Estimated by a model fitted to DFT

surrogate HSE06 gives Ti on Hf's site next to interstitial vanadium (V, which isn't a vacancy) in HfO2 (Pca21) a binding energy (positive if they attract) (Ti_Hf(-1) + vanadium_i(+1) → Ti_Hf–vanadium_i(0)) of 0.82 eV.